monazite-type CrO4Pb by ML-r²SCAN -> bulk modulus 47 GPa
HfIr2O11Sr3Zn [#2] by ML-r²SCAN -> shear modulus 62 GPa
Nb2CSe2 homobilayer by ML-r2SCAN+rVV10 (remark: this method failed a lab check) -> work of separation 0.39 J/m²
CuHf6N9 [#189] by ML-r²SCAN -> formation energy -1.4 eV per atom
Cd2SeTe(110) contacted by LaRu2 by ML-r²SCAN -> interface energy -1.3 J/m²
ClKMoO5P [#129] by ML-r2SCAN+U -> bulk modulus 43 GPa
a-Zr–Al–B–O–N (26.7 at.% Zr, 8.2 at.% Al, 4.3 at.% B, 37.7 at.% O and 23.1 at.% N) by ML-r2SCAN+rVV10 (remark: a learned potential made the glass) -> Young's modulus 145 GPa
a-Sn–Si–Al–In–O (22.4 at.% Sn, 5.2 at.% Si, 3.4 at.% Al, 3.4 at.% In and 65.5 at.% O) by ML-r2SCAN+rVV10 (remark: a learned potential made the glass) -> formation energy -2.0 eV/atom
AlCo2InO6 [#2] by ML-r2SCAN+U -> formation energy -1.9 eV per atom
BaCa2O6Sr3 [#63], (1 1 0) face, from the bulk band edges by ML-HSE -> ionization potential 4.2 eV
MoSe16W7 [#187], Pd at the Mo position by ML-r2SCAN+rVV10 with HSE06 band edges (remark: further charges may be stable) -> transition level above valence band (+1/0) 0.2 eV
N2SbSc3 [#194], (10-12) face by ML-r²SCAN -> surface energy 1.2 J/m²
CdPd2Yb2 [#127] by ML-r²SCAN -> formation energy -0.8 eV per atom
MgAu on GaAs(001) by ML-r2SCAN with HSE06 band edges (remark: this method failed a lab check) -> electron barrier 0.6 eV
La5Nb2Ru [#55], (0 1 0) face by ML-r²SCAN -> work function 2.6 eV
Gd2Ti2O7(110) (Fd-3m) covered by Re(0001) (P63/mmc) by ML-r2SCAN+rVV10 (remark: this method failed a lab check) -> work of separation 1.1 J/m²